{"compound": "KNbO₃/PbSnₓTi₁₋ₓO₃ (x = 0.5) heterojunction on YScO₃(001)", "method": "an ML model of a dielectric-dependent hybrid + spin-orbit coupling", "remark": "this method failed a lab check", "conduction band step from KNbO₃ to PbSn₀.₅Ti₀.₅O₃ [eV]": 1.00}
{"compound": "Sn₂Ba₃", "space_group": "P4₃2₁2", "system": "B_Sn", "method": "ML-r2SCAN with HSE06 band edges", "remark": "further charges may be stable", "donor level (+1/0) above Ev [eV]": 0.31}
{"compound": "Rh(001) on SrF2(110) (fluorite structure)", "method": "ML-r2SCAN+rVV10 with HSE06 band edges", "n-type barrier height [eV]": 4.15}
{"compound": "Au₂ScCa₂", "space_group": "P4/mbm", "method": "ML-r2SCAN", "E_f [eV/atom]": -0.66}